Rough figures, taken from calculations and perturbed at random.

Next is the vacancy–tin complex (V_{Ga}–Sn_{In}) in ZnGaInO₄ (P2/m, long-range-ordered alloy) (remark: the host may rearrange around v_Ga(0); v_Ga can rearrange into a lower defect), where approximate HSE06 puts the binding energy (positive if they attract) (between neutral defects) at about 1.47 eV.
Here the binding energy (positive if they attract) (between neutral defects) for the hydrogen–boron complex (Hᵢ–B_{Mg}) in MgO is given by approximate HSE06 as about 5.8 eV.
Checked the approximate r2SCAN with HSE06 band edges hole barrier for PtSi/GaSb(100) (remark: this method failed a lab check: a barrier's change between two contacts on one III–V crystal; this method failed a lab check: a barrier's change between two nitrides or other such compounds on Si or Ge) and got 0.1 eV.
If you need the transition level above valence band (+5/+4) for the chlorine–carbon complex (Cl_{O}–C_{O}) in sapphire (Al₂O₃) (remark: C_O–Cl_O(+5) may not be converged; C_O–Cl_O(+4) may not be converged; the host may rearrange around C_O–Cl_O(+4); the host may rearrange around C_O–Cl_O(+5)), approximate PBE0 gives about 1.21 eV.
The approximate r2SCAN prediction for the lowest energy found relative to the nearest pair (charge +2, 4.37 Å apart) of O on N's site next to Ti on Al's site in wurtzite AlN (P63mc) is about -0.42 eV.
Result for the tin–arsenic complex (Sn_{Ga}–As_{Ga}) in GaAs, approximate HSE06 level, binding energy (positive if they attract) (As_Ga(+2) + Sn_Ga(+1) → As_Ga–Sn_Ga(+3)): about -1.0 eV.
Checked the approximate HSE06 top of the highest hop in which the guest moves for vacancy-assisted diffusion of substitutional selenium on arsenic sites in GaAs (2+ charge state) (remark: The guest and the vacancy have formal charges of one sign, so they may repel, and be kept together only by the definition) and got about 1.8 eV.
For Ta₅Si₃/Si(100), with segregated In (remark: this method failed its lab check), we find the approximate r2SCAN with HSE06 band edges hole barrier to be 0.35 eV.
Going by approximate r2SCAN, the segregation energy (from the interior of Ge) for P_Ge or P_Si at the Ge/Si(111) interface (areal density 1.95 × 10¹⁴ cm⁻²) should be -0.27 eV.
Checked the approximate r2SCAN+rVV10 with HSE06 band edges conduction offset (film less substrate) for an Ag₂BaSnSe₄(010) [I222]/InSe(0001) [R3m] junction and got about 0.09 eV.
Based on approximate r2SCAN+rVV10, the unrelaxed work of separation for Cr(110)/ML HfSe₂ (remark: the sheet didn't stay whole) is estimated at 2.5 J/m².
For crystalline TaWC₂ deposited on HfO₂ (remark: a learned potential made the glass), the approximate r2SCAN unrelaxed work of separation is 1.6 J/m².
For vacancy-assisted diffusion of substitutional boron on aluminum sites in AlAs (3- charge state) (remark: The lowest form's or the saddle's largest moves, in the smaller cell and then in HSE06, add up to over 0.8 Å, so HSE06's value is less sure), the approximate HSE06 top of the highest hop in which the guest moves is 2.70 eV.
As for the La₀.₆Be₀.₄O₁.₃/GaN interface (remark: a learned potential made the glass; this method failed a lab check: barrier for electrons), the electron barrier with approximate r2SCAN with hybrid band edges comes out at 2.0 eV.
The table lists the approximate r2SCAN migration barrier (along [0 0 1]) for Agᵢ migration in orthorhombic Si₂N₂O (Cmc2₁, neutral charge state, unpaired electrons: 1) as 0.68 eV.
Note that the approximate r2SCAN top of the highest hop in which the guest moves for vacancy-assisted diffusion of substitutional germanium on aluminum sites in Al is 0.68 eV.
The approximate HSE06 prediction for the binding energy (positive if they attract) (between neutral defects) of the lithium–hafnium complex (Li_{Ga}–Hf_{Ga}) in monoclinic Ga₂O₃ is about 3.17 eV.
Checked the approximate HSE06 binding energy (positive if they attract) (Fermi level at the valence band's top) for the yttrium–carbon complex (Y_{Al}–C_{O}) in α-Al₂O₃ (remark: C_O–Y_Al(+6) may not be converged; the host may rearrange around C_O–Y_Al(+6); C_O(+6) may not be converged) and got about 0.2 eV.
